Surrogate-model predictions

estimated HSE06 predicts that a complex of N in place of one O atom and a Hf vacancy in m-HfO2 (remark: shallow levels aren't counted) has a -2/-3 level relative to the VBM of 3.12 eV. ML-HSE06 gives Ta in place of one Zr atom beside Ta substituting for Zr in monoclinic ZrO2 (P21/c) (remark: shallow levels aren't counted) a +1/0 thermodynamic level (from VBM) of 4.52 eV.